Estimates for ideal, clean interfaces

## TiB(210)/Ga(010) interface
ML-predicted r2SCAN+rVV10 results
remark: this method has passed no lab check, and failed one on pairs that react
ideal work of separation: 2.89 J/m2

## Pbca PdSe₂(001)/I4̄2d AgGaS₂(101) junction
ML-predicted r2SCAN+rVV10 results
ideal work of separation: 0.4 J/m2

## Pna2₁ ZnGeN₂(100)/Pm3̄m KMgF₃(100) junction
ML-predicted r2SCAN+rVV10 results
ideal work of separation: 0.87 J/m2

## Pm3̄m LaCd(110)/Fm3̄m La(111) junction
ML-predicted r2SCAN+rVV10 results
ideal work of separation: 1.69 J/m2

## P6₃/mmc Re(101̄0)/Pnma CaSnO₃(010) junction
ML-predicted r2SCAN+rVV10 results
remark: this method failed a lab check: work of separation
ideal work of separation: 2.4 J/m2

## Pm3̄m TiRu(111)/Fm3̄m Li₂Se(111) junction
ML-predicted r2SCAN+rVV10 results
remark: this method failed a lab check: work of separation
ideal work of separation: 1.85 J/m2

## Cc Cu₂SiSe₃(010)/P3̄m1 AgScSe₂(101̄0) junction
ML-predicted r2SCAN+rVV10 results
ideal work of separation: 0.45 J/m2

## B-terminated W₂B(001)/Rh(001) interface
ML-predicted r2SCAN+rVV10 results
remark: this method has passed no lab check, and failed one on pairs that react
ideal work of separation: 5.36 J/m2

## Pnma LaCrO₃(001)/F4̄3m SiC(110) junction
ML-predicted r2SCAN+rVV10 results
ideal work of separation: 3.82 J/m2

## P-6m2 WN(0001) on I4/mcm CuAl2(211)
ML-predicted r2SCAN+rVV10 results
ideal work of separation: 4.89 J/m2

## P6₃/mcm Hf₅Ge₃(0001)/P6₃/mmc Nb₄AlC₃(0001) junction
ML-predicted r2SCAN+rVV10 results
ideal work of separation: 4.09 J/m2

## Aem2 Bi₂TeO₅(100)/Fm3̄m LiBr(100) junction
ML-predicted r2SCAN+rVV10 results
ideal work of separation: 0.47 J/m2

## Pnma Cr₃C₂(101)/P6₃/mcm Y₅Si₃(101̄0) junction
ML-predicted r2SCAN+rVV10 results
ideal work of separation: 3.51 J/m2

## Pm-3m CoAl(110) on Cmcm CrB(010)
ML-predicted r2SCAN+rVV10 results
ideal work of separation: 4.74 J/m2

## I4/mmm La2BiO2(101) on Pbca ZnSb(001)
ML-predicted r2SCAN+rVV10 results
remark: this method failed a lab check: work of separation
ideal work of separation: 0.68 J/m2

## F4̄3m ZnTe(111)A/Fm3̄m Mg₂Ge(111) junction
ML-predicted r2SCAN+rVV10 results
ideal work of separation: 0.89 J/m2

## WO₃(001)/Be(0001) interface
ML-predicted r2SCAN+rVV10 results
remark: this method failed a lab check: a work of adhesion's change between two substrates
ideal work of separation: 1.53 J/m2

## Fddd TiSi₂(001)/P4₂/mnm MoO₂(101) junction
ML-predicted r2SCAN+rVV10 results
ideal work of separation: 2.78 J/m2

## P6₃/mmc Ti₃Al(0001)/Pnma ScAlO₃(110) junction
ML-predicted r2SCAN+rVV10 results
remark: this method failed a lab check: work of separation
ideal work of separation: 2.15 J/m2

## P6₃mc Ru₇B₃(101̄0)/Pnma HfSi(001) junction
ML-predicted r2SCAN+rVV10 results
ideal work of separation: 4.04 J/m2

## P63/mmc Re(0001) on P63/mmc BaAgSb(11-20)
ML-predicted r2SCAN+rVV10 results
remark: this method failed a lab check: work of separation
ideal work of separation: 2.19 J/m2

## Pm3̄m VTc(111)/R3̄m NaRhO₂(101̄4) junction
ML-predicted r2SCAN+rVV10 results
remark: this method failed a lab check: work of separation
ideal work of separation: 2.92 J/m2

## Im3̄m W(110)/P6₃/m LaBr₃(101̄0) junction
ML-predicted r2SCAN+rVV10 results
remark: this method failed a lab check: work of separation
ideal work of separation: 0.56 J/m2

## Ta₂C(0001)/Al(111) interface
ML-predicted r2SCAN+rVV10 results
remark: this method has passed no lab check, and failed one on pairs that react
ideal work of separation: 4.05 J/m2

## I4₁/amd YVO₄(100)/Cmcm CaSO₄(001) junction
ML-predicted r2SCAN+rVV10 results
ideal work of separation: 0.52 J/m2

## I4₁md TaAs(103)/C2/c GdNbO₄(010) junction
ML-predicted r2SCAN+rVV10 results
remark: this method failed a lab check: work of separation
ideal work of separation: 0.83 J/m2

## Fd3̄m TiW(100) [bcc (100)]/Pm3̄n Mo₃Ge(100) junction
ML-predicted r2SCAN+rVV10 results
ideal work of separation: 4.6 J/m2

## Fdd2 Y₃Ge₅(001)/Fm3̄m Ir₂P(100) junction
ML-predicted r2SCAN+rVV10 results
ideal work of separation: 5.41 J/m2

## Pm3̄m CoAl(111)/R3̄m Th₃N₄(011̄5) junction
ML-predicted r2SCAN+rVV10 results
remark: this method failed a lab check: work of separation
ideal work of separation: 2.83 J/m2

## I4/mmm Mn₂Au(110)/Fm3̄m YSe(100) junction
ML-predicted r2SCAN+rVV10 results
ideal work of separation: 1.41 J/m2

## P63/mcm Ta5N6(0001) on P63/mmc Co(0001)
ML-predicted r2SCAN+rVV10 results
ideal work of separation: 3.06 J/m2

## P2₁/m MoTe₂(001)/Fd3̄m LuRh₂(100) junction
ML-predicted r2SCAN+rVV10 results
ideal work of separation: 1.56 J/m2